Estimated by a model fitted to DFT

| Compound | Space group | System | Theory | Remark | Result |
|---|---|---|---|---|---|
| zinc-blende GaAs | - | Ge on Ga's site next to Sb on Ga's site | ML-estimated HSE06 | shallow levels aren't counted | location of ε(+2/+1) above the valence band edge 1.26 eV |
| fluorite CeO2 | - | Hf substituting for Ce paired with a single O interstitial at nearest-neighbour distance | ML-predicted HSE06 | shallow levels aren't counted | 0/-2 level below the conduction band minimum 1.15 eV |
| 4H-SiC | P63mc | complex of substitutional N on the C sublattice and an extra, interstitial Li atom | ML-predicted HSE06 | - | fixed-charge binding energy (q = 0) 1.18 eV |
| theta-Al2O3 | C2/m | substitutional P on the O site in the first coordination shell of substitutional Re on the Al site | ML-HSE06 | - | binding energy of the pair in charge state +5 -1.92 eV |
| bulk 2H-MoS2 | - | oxygen in place of one sulfur atom beside a C_Mo substitution | ML-predicted HSE06 | - | binding energy of the neutral pair 0.3 eV |
| zinc-blende InP | - | Ca_In-Ga_P pair | ML-estimated HSE06 | - | binding energy when E_F lies at the conduction band's bottom -0.57 eV |
| InGaZnO4 | P2/m | Mn_Zn-Zr_In pair, an ordered alloy | ML-HSE06 | - | pair binding energy (Mn_Zn(+1) + Zr_In(+1) → Mn_Zn–Zr_In(+2)) -0.14 eV |
| wurtzite GaN | - | calcium in place of one gallium atom next to a sodium interstitial | ML-predicted HSE06 | - | energy lowering upon pairing, Ca_Ga(-1) + Na_i(+1) → Ca_Ga–Na_i(0) 0.61 eV |